Estimated by a model fitted to DFT

crystal  space group  system  theory  result
polar orthorhombic HfO2  Pca21  Ta atom occupying a Hf site paired with a Fe interstitial  estimated HSE06  binding energy (positive if they attract) (Ta_Hf(+1) + Fe_i(+2) → Ta_Hf–Fe_i(+3)) -0.12 eV
4H-SiC  P63mc  P on C's site next to Sn on C's site  ML-HSE06  binding energy (positive if they attract) (Fermi level at mid-gap) -0.23 eV
wurtzite GaN  -  nearest-neighbour configuration of substitutional La on the Ga site and a single N interstitial  ML-estimated HSE06  binding energy (positive if they attract) (La_Ga(+1) + N_i(+2) → La_Ga–N_i(+3)) 0.42 eV
β-Ga2O3  -  Lu in place of one Ga atom next to S on the O site  ML-HSE06  stabilization energy of the pair in Lu_Ga(0) + S_O(0) → Lu_Ga–S_O(0) -0.38 eV